Estimated by a model fitted to DFT

With ML-HSE06, we obtain for As substituting for Hf next to Ge replacing a Hf atom in Hf0.5Zr0.5O2 in hafnia's polar orthorhombic form, with Hf and Zr in alternate (001) planes a binding energy (positive if they attract) (As_Hf(-3) + Ge_Hf(-2) → As_Hf–Ge_Hf(-5)) of -0.25 eV.